Estimates, from a fitted model

# ML-estimated total thermal conductivity [W/(m K)]; ML-estimated enthalpy of formation from the elements [eV/atom]
aluminum indium arsenide (Al0.55In0.45As) is 7.6 -0.45
Li2SiSe3 is 2.3 -1.0
strontium beryllium sulfide (SrBeS2) (space group I-42d, #122) is 3.6 -1.8
Ca2SiOs3S10 is 2.0 -0.9
lithium yttrium samarium fluoride (LiY0.3Sm0.7F4) is 3.3 -4.0
lithium magnesium zinc arsenide (LiMg2.8Zn1.2As3) is 3.2 -0.70
samarium bismuth sulfide (Sm3BiS6) is 0.77 -1.8
BaFPbSbSe3 is 0.54 -1.4
cadmium strontium fluoride (Cd0.66Sr0.34F2) is 2.1 -3.0
CoTlYb intermetallic is 7.9 -0.25
potassium calcium chromium oxide (K2Ca3Cr4O16) is 2.4 -2.3
manganese tin arsenide (MnSnAs2) is 8 -0.19
RbAlAg6Se3S2 is 0.23 -0.50
Ba3Sb3Co is 0.71 -0.9
Yb25Rh49P33 (space group P-6m2) is 7.8 -1.1
manganese niobium cobalt oxide (Mn3Nb2CoO9) is 2.2 -2.4
CsLaSe2 is 1.5 -2.0
Dy2Au5F21 (space group P41212) is 1.1 -2.0
CrTeSe is 3.1 -0.49
HgS0.94O0.06 is 0.67 -0.27
rhodium iridium oxide (Rh1.95Ir0.05O3) is 18 -0.9
Lu2Yb2Pr2Si6O21 is 3.6 -3.5
tantalum selenide (Ta7Se8) is 5.6 -0.76
In0.5B0.5P is 22 -0.20